Every entry in this file is a machine-learned estimate of what the listed functional would return, not a calculated or measured result. Some random noise has been added.

Property: dopant segregation energy (best interface site relative to the semiconductor interior, negative if the interface is preferred); system: titanium at an interstitial site at the interface of Si (110) with an overlayer of Ir (remark: an idealized interface); ML-estimated r2SCAN value: -2.2 eV.
Note that the ML-estimated r2SCAN bulk-to-interface transfer energy (dopant energy at the best interface site minus that in the semiconductor) for scandium at an interstitial site at the interface of ZrGe2 (C49) on Si (001) (remark: an idealized interface) is -1.69 eV.
ML-estimated r2SCAN | one iron atom in an interstitial position at the junction of TaNi2Ga and Si (110) (remark: an idealized interface) | best-site segregation energy (interface minus semiconductor interior) | -1.75 eV
Q: What is the ML-estimated r2SCAN interfacial segregation energy for tellurium on a host lattice site sitting between the Na film and the Si (110) surface (remark: an idealized interface)? A: -2.8 eV.
